Calculated results with some random noise added

We ran approximate DFT-HSE06 on a chlorine–vacancy defect pair (ClO–VAl) in α-aluminum(III) oxide [R-3c, No. 167] (remark: Cl_O–v_Al(+2) can rearrange into a lower defect; Cl_O–v_Al can rearrange into a lower defect; the host may rearrange around v_Al(+1); v_Al can rearrange into a lower defect) and found that its Eb for Cl_{O}^{+1} + V_{Al}^{+1} ⇌ (Cl_{O}–V_{Al})^{+2} (isolated defects minus complex) is 2.96 eV.